Surrogate-model predictions

Be on Si's site next to Ga on C's site in 4H-SiC (P63mc) was studied in ML-estimated HSE06 (remark: shallow levels aren't counted), where its (0/-1) acceptor level above the valence band equals 1.19 eV.
Hf on B's site next to P on B's site in h-BN (P63/mmc) was studied in surrogate HSE06 (remark: shallow levels aren't counted), where its (+1/0) donor level above the valence band equals 3.77 eV.
Within ML-predicted HSE06, the Ta-Nb pair (Ta_Mo–Nb_Mo) in 2H-molybdenum disulfide (#194) is found to have a pairing energy for Nb_Mo⁻¹ + Ta_Mo⁻¹ -> (Nb_Mo–Ta_Mo)⁻² (positive = bound) of -0.58 eV.
The Na-Se pair (Na_i–Se_O) in c-indium oxide was studied in surrogate HSE06 (remark: shallow levels aren't counted), where its (+3/+1) transition level above the valence band equals 1.02 eV.
Within surrogate r²SCAN, interstitial N diffusion in zincblende zinc telluride (q=-3) is found to have a migration barrier of 1.25 eV.
Interstitial Si diffusion in tetragonal tin monoxide (q=-2) was studied in surrogate HSE06, where its migration barrier equals 0.98 eV.
Within surrogate HSE06, the vacancy-In pair (Va_Ga–In_Ga) in zincblende gallium phosphide is found to have a pairing energy for In_Ga⁰ + Va_Ga⁻³ -> (In_Ga–Va_Ga)⁻³ (positive = bound) of 0.1 eV.
The Zn-Al pair (Zn_Hf–Al_Zr) in ordered Hf0.5Zr0.5O2 (#7) (compositionally ordered alloy) was studied in estimated HSE06, where its pairing energy for Al_Zr⁻¹ + Zn_Hf⁻² -> (Al_Zr–Zn_Hf)⁻³ (positive = bound) equals 0 eV.